These calculated values have been blurred a little, so none is exact

When the In_Hf-Ti_Hf pair in monoclinic HfO2 (P21/c) is calculated with approximate HSE06, the binding energy associated with In_Hf(-1) + Ti_Hf(0) → In_Hf–Ti_Hf(-1) is -0.39 eV. When beryllium at a carbon site next to germanium substituting for carbon in C (Fd-3m) is calculated with approximate HSE06, the equilibrium binding energy at mid-gap is 1.56 eV. We ran approximate HSE06 on In on Ga's site next to interstitial Be in wurtzite GaN and found that its charge-conserving binding energy for In_Ga(0) + Be_i(+2) → In_Ga–Be_i(+2) is 0.31 eV. When Zn on the Si site beside substitutional P on the Si sublattice in diamond cubic Si (Fd-3m) is calculated with approximate HSE06, the neutral-state association energy is 2.17 eV. When a nearest-neighbor pair of zirconium on the yttrium site and germanium on the yttrium site in bixbyite Y2O3 is calculated with approximate HSE06, the binding energy (positive if they attract) (Ge_Y(-1) + Zr_Y(+1) → Ge_Y–Zr_Y(0)) is 0.56 eV. When an O_C substitution paired with a P_Si substitution in 4H-SiC is calculated with approximate HSE06, the charge-conserving binding energy for O_C(+1) + P_Si(+1) → O_C–P_Si(+2) is 0.21 eV. When an Y atom occupying a Zr site beside a La atom occupying a Hf site in HfZrO4 (Pc) (an ordered alloy) is calculated with approximate HSE06, the binding energy for all-neutral constituents is 0.56 eV. When a complex of a N_O substitution and substitutional N on the O sublattice in θ-Al2O3 is calculated with approximate HSE06, the energy lowering upon pairing, N_O(+1) + N_O(+2) → N_O–N_O(+3) is 3.21 eV.